Estimates from a network trained on simulations for materials that may not exist (not calculations).

When amorphous Sb44In31Ge13Zn12 oxide is calculated with ML-r²SCAN+rVV10 (remark: a learned potential made the glass), the gravimetric density is 6.1 g/cc.